Estimates for ideal, clean interfaces

* orthorhombic K2PtS2(011) covered by hexagonal Hf(0001): ML-r2SCAN+rVV10 (remark: this method failed a lab check: work of separation) work of separation W_sep 1.28 J/m²
* cubic ScPd3(111) covered by tetragonal CoSn2(100): ML-r2SCAN+rVV10 work of separation W_sep 2.37 J/m²
* rhombohedral RbTbSe2(11-20) covered by monoclinic AlNbO4(001): ML-r2SCAN+rVV10 work of separation W_sep 0.56 J/m²
* tetragonal K2HgO2(001) covered by monoclinic HfSe3(001): ML-r2SCAN+rVV10 work of separation W_sep 0.28 J/m²
* tetragonal MnIr(101) covered by tetragonal TiGa3(001): ML-r2SCAN+rVV10 work of separation W_sep 3.86 J/m²
* rhombohedral AlF3(11-20) covered by fcc Pt(100): ML-r2SCAN+rVV10 (remark: this method failed a lab check: work of separation) work of separation W_sep 0.35 J/m²
* Ca(001) on YSi(010) (CrB structure): ML-r2SCAN+rVV10 (remark: this method has passed no lab check, and failed one on pairs that react) work of separation W_sep 1.2 J/m²
* half-Heusler LiAlSi(110) covered by WC-type MoP(0001): ML-r2SCAN+rVV10 (remark: this method failed a lab check: work of separation) work of separation W_sep 3.44 J/m²
* Ba(110) in contact with NbSi2(0001): ML-r2SCAN+rVV10 (remark: this method has passed no lab check, and failed one on pairs that react) work of separation W_sep 1.91 J/m²
* cubic ZnS(110) covered by cubic Cs2PbCl6(100): ML-r2SCAN+rVV10 work of separation W_sep 0.18 J/m²
* hexagonal Tm(10-11) covered by tetragonal V3B2(110): ML-r2SCAN+rVV10 work of separation W_sep 3.9 J/m²
* tetragonal ZnGeAs2(110) covered by cubic PbTiO3(110): ML-r2SCAN+rVV10 work of separation W_sep 1.2 J/m²